Approximate values: calculated results with some random noise added.

With the approximate r2SCAN functional, the E(solute at interface) − E(solute in bulk In0.5Al0.5As) for Ge in place of Al or In at the interface of In0.5Al0.5As on InP(001) (0.72×10¹⁴ per cm²) works out to 0.08 eV.
Note that the approximate r2SCAN E(solute at interface) − E(solute in bulk Al0.5Ga0.5As) for a substitutional In impurity (Al or Ga site) at the Al0.5Ga0.5As/GaAs(001) interface (sheet concentration of 0.78×10¹⁴ atoms/cm²) is about 0.0 eV.
Within the approximate HSE06 approximation, the binding energy of the complex (positive if bound) for neutral pair from neutral constituents for C on O's site next to C on O's site in HfZrO4 (Pc, an ordered alloy) (remark: a level of C_O–C_O may be missing) takes the value about 5.12 eV.
If approximate r2SCAN+rVV10 with HSE06 band edges is used for Mo(110) in contact with ZrO2(001) (baddeleyite type), the resulting electron injection barrier is about 0.76 eV.
The approximate HSE06 data give the binding energy of the complex (positive if bound) for Fermi level at the conduction band minimum for the Mg_{Cu}–Vac_{Cu} complex in Cu2O (Pn-3m) (remark: the host may rearrange around Mg_Cu(-1)) as 1.30 eV.
For the E(3−/2−) - E_VBM of Ga on As's site next to Si on As's site in zinc-blende GaAs (F-43m), approximate r2SCAN yields about 0.79 eV.
What does approximate r2SCAN give for the dopant energy in bulk Ge relative to bulk Si0.25Ge0.75 of Sb in place of Ge or Si at the interface of Ge on Si0.25Ge0.75(001) (1.59×10¹⁴ per cm²) (remark: the alloy is an ordered stand-in)? 0.00 eV.
Q: What is the approximate r2SCAN migration barrier for 3D diffusion for Ni interstitial migration in zinc blende ZnTe (neutral charge state)? A: about 0.9 eV.
With the approximate r2SCAN with HSE06 band edges functional, the hole injection barrier for the Mo/Cd2SeTe(001) interface (remark: this method failed a lab check: a barrier's change between two contacts on one III–V crystal; this method failed a lab check: a barrier's change between two nitrides or other such compounds on Si or Ge) works out to about 1.4 eV.
Approximate r2SCAN+rVV10 with HSE06 band edges puts the electron injection barrier for Cu(001) in contact with scheelite-structured HfGeO4(001) at about 1.45 eV.
In approximate r2SCAN+rVV10 with HSE06 band edges, the valence band lineup (ScAl3N4 measured from CaNb2O4) associated with monoclinic ScAl3N4(010) [wurtzite (11-20)] on orthorhombic CaNb2O4(010) is -3.97 eV.
